Estimates, from a fitted model

For each compound: ML-estimated thermal conductivity [W/(m K)]; ML-estimated bulk modulus [GPa]; ML-estimated polycrystalline Young's modulus [gigapascals]; ML-estimated highest optical phonon frequency [cm⁻¹]; ML-estimated melting point [K]
SrNi(SiO3)2, 3.8 108 153 1100 1807
Sr0.7Ge0.3Se, 1.0 41.3 60 210 1405
Al2Ag2SO3, 1.3 93 89 800 1542
CsPd2P2, 14 33.8 51 410 1187
La2CeSbS2O4, 1.7 89 110 530 1922
BaInAgTe3, 0.55 29.9 41.9 160 1112
Tl3Ge6Bi7Te18, 0.46 36.5 44.6 170 789
Mg0.6Cd0.4F2, 4.8 91 103 500 1371
cubic perovskite SrRbF3, 2.3 42.7 56 320 1372
Cd2Si, 7.4 63 83 210 854
Ca0.56Sr0.44F2, 4.3 74 94 350 1546
Zn0.1Be0.9Se, 17 84 117 570 1852
K3AgTe2, 1.1 16.3 19.1 170 992
TiRhSb, 14 139 155 230 1792
EuH3, 4.9 39.5 71 1500 961
Na6AlSb3, 1.3 24.8 27.9 320 1011